# Neural-network predictions for known or invented materials

We ran ML-r2SCAN on La3VSi6O18 (P1) and found that its hole effective mass is 36 m₀. When GdB₂Ni₂ (P4/mbm) is calculated with ML-r²SCAN, quasi-harmonic to first order, the r²SCAN orientation-averaged coefficient of linear thermal expansion at 300 K is 9.0 ppm/°C. When Sn2TaVB4O6N4 (P312) is calculated with ML-HSE06, the estimated bandgap energy is 2.13 eV. We ran ML-r²SCAN+rVV10 on VNbSe₃ (P3̄1c) and found that its formation energy is -1.03 eV per atom.